A fitted model's guesses for possibly hypothetical materials (not first-principles results)

| formula | space group | method | formation enthalpy [eV per atom] |
|---|---|---|---|
| monoclinic F33 Fe2 H3 Sb4 Zn6 | C2, No. 5 | ML-r2SCAN+U | -2.47 |